# Machine-learning estimates for materials that may not exist

ML-r²SCAN gives KTlRe2O8 (I-4) a shear modulus μ of 10.8 GPa. ML-r2SCAN+rVV10 predicts that the (0001) face of In14GeSeS4 (P6mm) has a surface energy per unit area of 0.42 J m-2. ML-r²SCAN gives YSc7Co2Se6 (P2/c) a shear modulus μ of 44.9 GPa. ML-r²SCAN predicts that Gd4Zr3O12 (P1) has a predicted electronic band gap of 4.43 eV. ML-HSEsol predicts that NaZrNO (P4/nmm) has a predicted electronic band gap of 2.52 eV. ML-r²SCAN gives the (0001) face of Nb2Fe7Co3Ge5 (P63/mmc) a work function of 4.22 eV. ML-r2SCAN+rVV10 gives the (001) face of BaSnP2 (I-42d) an ionization potential (IP) of 4.64 eV. ML-r²SCAN predicts that the (0001) face of LiNdS2 (R-3m) has a surface energy per unit area of 0.34 J m-2. ML-r2SCAN+U+rVV10 predicts that LiTaH4P4O14 (P-1) has an enthalpy of formation of -2.16 eV/atom. ML-r2SCAN+rVV10 predicts that the VAgP2S6 bilayer (remark: this method failed a lab check) has an interlayer separation energy of 0.249 J m-2. ML-HSE predicts that amorphous Ge63Mg37 oxynitride with 16% N (remark: a learned potential made the glass) has a predicted electronic gap counting tail states of 3.81 eV. ML-r2SCAN+rVV10 gives Ba2AgBiTe (P63/mmc) a shear modulus μ of 21.3 GPa.